Surrogate-model predictions

monoclinic zirconia (P2<sub>1</sub>/c), C at an interstitial site complexed with a N-on-O substitution (C<sub>i</sub>–N<sub>O</sub>)
functional: estimated HSE06
binding energy (positive if they attract) (N_O(-1) + C_i(0) → N_O–C_i(-1)): 0.87 eV